Machine-learning estimates, not calculations

| crystal | theory | remark | ideal work of separation [J/m^2] |
|---|---|---|---|
| I4/mmm NbPd3(112) on P42/mnm MoO2(100) | estimated r2SCAN+rVV10 | - | 2.28 |
| TiSi2(021) [Cmcm] covered by WSi2(110) | estimated r2SCAN+rVV10 | - | 2.84 |
| ZrSe2(0001) covered by Pd20Te7(11-20) | estimated r2SCAN+rVV10 | this method failed a lab check: work of separation | 0.69 |
| niobium monoxide-type NbO(110) with a Zr(0001) overlayer | estimated r2SCAN+rVV10 | this method has passed no lab check, and failed one on pairs that react | 3.75 |
| NdPt2(111) covered by ErMg(111) | estimated r2SCAN+rVV10 | - | 3.68 |
| monoclinic BiVO4(110) covered by Rb2S3(110) | estimated r2SCAN+rVV10 | - | 0.48 |
| SiO2(110) [I-42d] covered by BiGaO3(100) | estimated r2SCAN+rVV10 | - | 2.23 |
| Ag2SO4(111) covered by Zr(10-10) | estimated r2SCAN+rVV10 | this method failed a lab check: work of separation | 3.54 |
| CaMg2As2(10-11) covered by LaS(100) | estimated r2SCAN+rVV10 | this method failed a lab check: work of separation | 1.04 |
| Hf5Te4(110) covered by CuAl2(211) | estimated r2SCAN+rVV10 | - | 1.46 |
| SiC(110) [F-43m] covered by PtSn2(110) | estimated r2SCAN+rVV10 | this method failed a lab check: work of separation | 2.01 |
| NaScO2(10-14) covered by V(100) | estimated r2SCAN+rVV10 | this method failed a lab check: work of separation | 1.12 |
| Bi2O2S(021) covered by YSF(0001) | estimated r2SCAN+rVV10 | - | 0.97 |
| ScAl3(111) covered by Ag3Sn(001) | estimated r2SCAN+rVV10 | - | 1.94 |
| Fm-3m Rh(110) on Fm-3m RbF(100) | estimated r2SCAN+rVV10 | this method failed a lab check: work of separation | 0.78 |
| Sm2O2Se(01-11) covered by Pt2Si(100) | estimated r2SCAN+rVV10 | this method failed a lab check: work of separation | 1.12 |
| Fm-3m Au(100) on P-4m2 AlInP2(001) [zincblende (100)] | estimated r2SCAN+rVV10 | this method failed a lab check: work of separation | 1.5 |
| CuAlTe2(110) covered by VTc(110) | estimated r2SCAN+rVV10 | this method failed a lab check: work of separation | 2.25 |
| rock salt-type ZrN(110) with a Pt(001) overlayer | estimated r2SCAN+rVV10 | this method has passed no lab check, and failed one on pairs that react | 4.69 |
| MgBr2(0001) covered by Sr(10-11) | estimated r2SCAN+rVV10 | this method failed a lab check: work of separation | 0.29 |
| Pm-3m LaAlO3(100) on Cmcm Gd3NbO7(010) | estimated r2SCAN+rVV10 | - | 1.68 |
| trigonal GeO2(10-10) covered by SrCl2(111) | estimated r2SCAN+rVV10 | - | 1.1 |
| ZnV2O6(001) covered by MgSiN2(100) | estimated r2SCAN+rVV10 | - | 2.05 |
| Li2Te(111) covered by Na(111) | estimated r2SCAN+rVV10 | this method failed a lab check: work of separation | 0.34 |
| tetragonal ZrO2(100) covered by LuS(100) | estimated r2SCAN+rVV10 | this method failed a lab check: work of separation | 1.37 |
| InGaN2(100) [wurtzite (11-20)] covered by Ti3SiC2(0001) | estimated r2SCAN+rVV10 | this method failed a lab check: work of separation | 4.14 |
| TmAu(100) covered by Cu(100) | estimated r2SCAN+rVV10 | - | 3.07 |
| CuS2(110) covered by TiTe2(0001) | estimated r2SCAN+rVV10 | - | 0.25 |
| Fm-3m ZrC(100) on P4/nmm BaHI(001) | estimated r2SCAN+rVV10 | this method failed a lab check: work of separation | 0.36 |
| TlInS2(0001) covered by Mo3Si(111) | estimated r2SCAN+rVV10 | this method failed a lab check: work of separation | 0.98 |
| K2MgH4(001) covered by Fe(100) | estimated r2SCAN+rVV10 | this method failed a lab check: work of separation | 0.33 |
| SiC(100) [F-43m] covered by NdS2(100) | estimated r2SCAN+rVV10 | - | 2.22 |